ML-HSE06 predicts that MnTeO3 in P63/mmc has an effective mass of electrons of 0.68 m₀.
ML-r2SCAN predicts that tetragonal Hg6 Na1 Zn1 (2 1 1) in I-42m, tetragonal has a r2SCAN-calculated hydrogen adsorption energy ΔE_H of 0.36 eV.
ML-r²SCAN with HSE06 band edges predicts that a La substitutional on Sr in orthorhombic Bi1 Br1 O2 Sr1 in Cmcm, orthorhombic (in the growth that favours it most) (remark: further charges may be stable) has a defect formation energy E^f for a mid-gap Fermi level of -0.03 eV.
ML-r²SCAN+rVV10 with HSE06 band edges gives monolayer tungsten disulfide contacted by copper(100) (remark: this method failed a lab check) an n-type barrier height of 0.64 eV.
ML-HSE06 predicts that the (101) surface of KRb2Be3As3 in I41/a (from the bulk band edges) has an ionization energy of 3.13 eV.
ML-r²SCAN+rVV10 gives rhombohedral As2 O1 Se2 (0001) in R-3m, rhombohedral an ionization energy of 5.49 eV.
ML-r²SCANh predicts that rhombohedral Ba3 O9 W2 in R-3c, rhombohedral has a low-frequency dielectric constant of 16.7.
ML-r²SCAN+rVV10 predicts that hexagonal C1 Si1 Zr2 in P63/mmc, hexagonal has a formation energy of -0.86 eV atom⁻¹.
an ML model of the study of a defect (r²SCAN+rVV10, against HSE06's band edges) predicts that interstitial Cs in BiSb3Te6 in R-3m (remark: further charges may be stable) has a ΔE_f of the defect at midgap under optimal growth conditions for its formation of 3.14 eV.
ML-r²SCAN+rVV10 predicts that a-Bi0.39Al0.34Te0.2W0.07Ox (remark: a learned potential made the glass) has a formation energy relative to the pure elements of -1.98 eV atom⁻¹.
ML-r²SCAN+rVV10 predicts that a-AlPOx (Al:P = 93:7) (remark: a learned potential made the glass) has a formation energy relative to the pure elements of -3.15 eV atom⁻¹.
ML-r2SCAN gives trigonal Cu2 Ge2 Mg1 Sr1 in P-3m1, trigonal a plasma frequency of 4.91 eV.
ML-r²SCAN+rVV10 gives orthorhombic Cl8 O7 Ti8 in Cmm2, orthorhombic a shear modulus of elasticity of 24.7 GPa.
ML-r²SCAN+rVV10 gives tetragonal Hf1 N2 Pa1 in P4/mmm, tetragonal a bulk elastic modulus of 260 GPa.
an ML model of the study of a defect (r²SCAN, against HSE06's band edges) predicts that interstitial In in CsYZnS3 in Cmcm (remark: further charges may be stable) has a ΔE_f of the defect at midgap under optimal growth conditions for its formation of 2.07 eV.
ML-r2SCAN gives GaPt on top of a-HfO2 (remark: a learned potential made the glass) an unrelaxed work of separation of 1.25 J/m².
ML-HSE06+SOC predicts that the In0.25Al0.3125Ga0.4375As–In0.3125Al0.25Ga0.4375As0.4375Sb0.5625 heterointerface, strained to InP (001) (remark: this method failed a lab check) has a conduction band discontinuity ΔE_c (positive if higher in the second layer) of 0.24 eV.
ML-r²SCAN+rVV10 predicts that a-La–As–Te–Se (22 at.% La, 27 at.% As, 21 at.% Te and 30 at.% Se) (remark: a learned potential made the glass) has a formation energy relative to the pure elements of -0.73 eV atom⁻¹.
ML-r2SCAN predicts that rhombohedral F6 Li2 Na1 Tl1 in R3, rhombohedral has an effective mass of electrons of 0.91 m₀.
ML-HSE06+SOC predicts that the InxAl1−xAs (x = 0.4375)–AlxGa1−xAs (x = 0.4375) heterointerface, strained to GaAs (001) (remark: this method failed a lab check) has a valence band discontinuity ΔE_v (positive if higher in the first layer) of 0.08 eV.
ML-r2SCAN gives orthorhombic Ge4 Y3 Zn4 in Immm, orthorhombic a plasma frequency of 3.58 eV.
ML-r²SCAN+rVV10 predicts that monoclinic Mg(IO3)2·4H2O in P21/c, monoclinic has an estimated energy gap of 4.52 eV.
ML-r2SCAN gives a PdCoO2 contact to c-BN(001) an interfacial energy σ of -1.91 J/m².
ML-r2SCAN gives Fe2TaAl in P3m1 a bulk elastic modulus of 168 GPa.
ML-r²SCAN with HSE06 band edges gives Al on Hf's site in HfSiO4 in I41/amd (remark: further charges may be stable) a transition level ε(0/1-) measured from the VBM of 1.19 eV.
ML-r2SCAN gives tetragonal Mg2 O4 Ti1 (0 0 1) in I4/mmm, tetragonal (from the bulk band edges) an ionization energy of 5.81 eV.
ML-r2SCAN gives Mo3Ta on top of a-HfSiO4 (remark: a learned potential made the glass) an unrelaxed work of separation of 1.87 J/m².
ML-r2SCAN predicts that tetragonal Ge1 Pd4 Sr2 Te3 in P-4m2, tetragonal has a plasma frequency of 3.52 eV.
ML-r2SCAN predicts that orthorhombic Ca2 La1 Pd1 (0 1 0) in Cmcm, orthorhombic has an electron work function of 2.68 eV.
ML-r²SCAN with HSE06's shift predicts that a-Sn–Ga–Se (11 at.% Sn, 9 at.% Ga and 80 at.% Se) (remark: a learned potential made the glass; this method failed a lab check) has an estimated optical band gap E_g from the Tauc plot of 1.22 eV.
ML-r2SCAN predicts that V3Ag on amorphous ZrO2 (remark: a learned potential made the glass; this method failed a lab check) has an EWF of 3.92 eV.
ML-r2SCAN predicts that crystalline Au3V on top of a-HfO2 (remark: a learned potential made the glass; this method failed a lab check) has an EWF of 4.55 eV.